Estimates, from a fitted model

Columns: ML-estimated a-axis length [Å]; ML-estimated Debye temperature θ_D [K]
hexagonal V2.8Cr0.2Zn1.005O6 (P6322): 6.72, 540
cubic Gd3Sn (Pm-3m): 4.803, 190
tetragonal KIr2Si2 (I4/mmm): 4.149, 270
hexagonal Nd3GaPtSe7 (P63): 9.78, 230
tetragonal K0.35Sr0.65Fe2As2 (I4/mmm): 3.889, 270
W2SbN2 (I4/mmm): 3.303, 320
tetragonal Rb3ReO8 (I-42m): 7.36, 200
hexagonal Sr1.01AgAs0.8P0.2 (P63/mmc): 4.562, 240
K1.6Na0.4MnCl6 (Fm-3m): 9.57, 190
cubic Ce0.83Sm0.17O1.8 (Ia-3): 7.44, 430
cubic LiLa2Ru (Fm-3m): 8.67, 160
cubic BaMn4Cu3O12 (Im-3): 7.21, 540
cubic GdCu3Fe4S12 (Im-3): 8.92, 350
tetragonal Na2CuV2O7 (P-421m): 8.03, 370
tetragonal Ca0.1981Ti0.15Nb0.567Zn0.0849PbO3 (P4mm): 4.316, 300
tetragonal YScAs2O8 (I41/amd): 7.11, 520